Estimated by a model fitted to DFT

[surrogate HSE06 hybrid DFT] monoclinic ZrO2, Be interstitial neighboring a Hf substitutional on Zr: E_b (neutral defects, positive = bound) = 0.05 eV
[ML-predicted HSE06 hybrid DFT] 4H-SiC, W substitutional on C neighboring a S substitutional on C: E_b (S_C^•• + W_C^× -> (S_C–W_C)^••, positive = bound) = 0.15 eV
[ML-estimated HSE06 hybrid DFT] alpha-Al2O3 in R-3c, Lu on Al's site next to interstitial Fe: E_b (Lu_Al^× + Fe_i^• -> (Lu_Al–Fe_i)^•, positive = bound) = 0.24 eV
[estimated HSE06 hybrid DFT] diamond (C), S on a lattice site neighboring Bi on a lattice site: E_b (Bi_C′ + S_C^× -> (Bi_C–S_C)′, positive = bound) = 2.45 eV
[ML-predicted HSE06 hybrid DFT] diamond cubic Si, P on a lattice site neighboring Mg on a lattice site: E_b (Fermi energy at the conduction band edge, positive = bound) = 1.49 eV
[surrogate HSE06 hybrid DFT] wurtzite ZnO in No. 186, S substitutional on O neighboring a La substitutional on Zn: E_b (La_Zn^• + S_O^× -> (La_Zn–S_O)^•, positive = bound) = -0.16 eV
[surrogate HSE06 hybrid DFT] rhombohedral LaAlO3 in R-3c, B on Al's site next to interstitial C: E_b (B_Al^× + C_i′′ -> (B_Al–C_i)′′, positive = bound) = 1.16 eV
[surrogate HSE06 hybrid DFT] wurtzite GaN in No. 186, F interstitial neighboring a S substitutional on N: E_b (neutral defects, positive = bound) = 3.19 eV